Neither calculated nor measured, every value below is a machine-learned model's estimate of what the named method would find. Some random noise has been added.

If ML-predicted r2SCAN is used for zinc occupying one Si site at the buried interface of Ti-covered Si (110) (remark: an idealized interface), the resulting interface segregation energy (lowest-energy interface site minus semiconductor bulk site) is -2.20 eV.
Density functional theory with ML-predicted HSE06 puts the overall cluster binding energy (all species neutral, positive when more stable than the fully separated parts) for a vacancy whose nearest neighbours include two Ga and two Sn in diamond cubic Si (Fd-3m) at 4.4 eV.
The ML-predicted r2SCAN+rVV10 prediction for the relaxed separation work of the TiN (001)/VB (111) boundary decorated with 4.8 atoms of carbon per square nanometre (remark: this method has passed no lab check, and failed one on pairs that react) is 1.30 J/m^2.
Entry for Si on Ti's site next to interstitial Nb in rutile TiO2 (P42/mnm): ML-predicted HSE06 Eb (neutral defects, positive means attraction) = about 0.74 eV.
System: indium substituting for Si placed at the a-SiO1.22N0.52-on-SiGe (001) interface (remark: an idealized interface; a learned potential made the glass); functional: ML-predicted r2SCAN; bulk-to-interface segregation energy: -0.53 eV.
What does ML-predicted r2SCAN give for the dopant segregation energy of an interface between ScAg (relaxed from COD 1509537) and Si (110) containing a substitutional nitrogen atom (remark: an idealized interface)? about -3.0 eV.
ML-predicted r2SCAN puts the interface segregation energy (referenced to the dopant inside the semiconductor, negative if the best interface site attracts it) for selenium substituting for Si at the junction of Lu and Si (001) (remark: an idealized interface) at -3.36 eV.
Based on ML-predicted r2SCAN, the relaxed separation energy per unit area for In (101) on NiSi2 (110) with chlorine at a dose of 5.9e14 cm^-2 trapped beneath the film (remark: not checked against measurements) is estimated at 0.5 J/m^2.
At the ML-predicted HSE06 level, the association energy for neutral defects (energy cost of separating the pair) for a Fe_C-O_C pair in C (No. 227) is 5.3 eV.
